Crystal  Space group  Functional  Result
Ba4SnO6  R-3c  ML-DFT-r2SCAN  C44 35.8 GPa
NTb3Te3  P2_1/c  ML-r²SCAN+rVV10  Pugh's ratio B/G 2.22
Sc5Se4Te4  P31m  ML-r²SCAN+rVV10  ω_p,min 1.13 eV
InPdSc2  P4/mmm  ML-DFT-r2SCAN  imaginary part of the dielectric constant due to interband transitions at 2 eV 13.5